SrMg(CO3)2 in R-3c, Mg-site Li (Li_Mg)
functional: ML-DFT-HSE06
remark: further charges may be stable
charge-state transition level (-1/0) referenced to the VBM: 0.66 eV

Cs2Cu3VF12 in C2/m
functional: ML-r2SCAN+U and HSE06
electronic part of the relative permittivity (εel): 2.46

amorphous Ge23As22Si6Se25S24
functional: ML-r2SCAN+D3
remark: a learned potential made the glass
estimated electronic band gap ignoring tail states: 1.69 eV

CdFeInO4 in P2_1/m
functional: ML-r2SCAN+U
bulk modulus B0: 144 GPa

amorphous Sb68Ta26Y6 oxynitride with 11% N
functional: an ML model of a learned potential
ρ: 5.65 g/cm^3

Cr3Lu on an Al2O3 substrate
functional: ML-DFT-r2SCAN
remark: a learned potential made the glass
unrelaxed work of adhesion: 3.13 J m⁻²

WPt on amorphous ZrO2
functional: ML-DFT-r2SCAN
remark: a learned potential made the glass; this method failed a lab check
effective work function: 4.43 eV

Zr5Cu2 in C2/c
functional: ML-DFT-r2SCAN
ħω_p: 1.89 eV